Properties predicted by machine learning for possibly hypothetical materials (not calculations)

## C<sub>12</sub>H<sub>8</sub>N<sub>3</sub>P (space group P-1, no. 2)
ML-HSE results
estimated band gap: 3.66 eV

## Al<sub>3</sub>Os on a-Al<sub>2</sub>O<sub>3</sub>
ML-r²SCAN results
remark: a learned potential made the glass
unrelaxed W<sub>sep</sub>: 1.77 J/m²

## BaSe (space group Fm-3m, no. 225)
ML-HSE06, on the structure from r2SCAN results
ε<sub>∞</sub> (HSE06): 4.64

## Y<sub>2</sub>MgGeC (1 0 1) surface (space group P4/mmm, no. 123)
ML-r²SCAN results
work function Φ: 2.76 eV

## LaAl<sub>0.5</sub>Lu<sub>0.5</sub>O<sub>3</sub>/Sr<sub>0.5</sub>Pb<sub>0.5</sub>Hf<sub>0.75</sub>Ge<sub>0.25</sub>O<sub>3</sub> heterojunction on SrZr<sub>0.5</sub>Hf<sub>0.5</sub>O<sub>3</sub>(001)
an ML model of a dielectric-dependent hybrid + SOC results
remark: this method failed a lab check
valence band step from Sr<sub>0.5</sub>Pb<sub>0.5</sub>Hf<sub>0.75</sub>Ge<sub>0.25</sub>O<sub>3</sub> to LaAl<sub>0.5</sub>Lu<sub>0.5</sub>O<sub>3</sub>: -0.35 eV

## CaSi4O9 (space group P-6c2)
ML-r²SCAN results
elastic shear modulus: 68 GPa

## Li<sub>3</sub>Ta<sub>2</sub>CuAs<sub>2</sub>O<sub>8</sub> (space group R3, no. 146)
ML-r2SCAN+rVV10 results
bulk modulus B<sub>0</sub>: 73 GPa

## In<sub>4</sub>AsP<sub>3</sub> (space group P-43m, no. 215), Se<sub>P</sub> center, under the most favorable growth conditions for the defect
ML-r2SCAN+rVV10 with HSE06 band edges results
remark: further charges may be stable
formation energy for E<sub>F</sub> in the middle of the band gap: -0.20 eV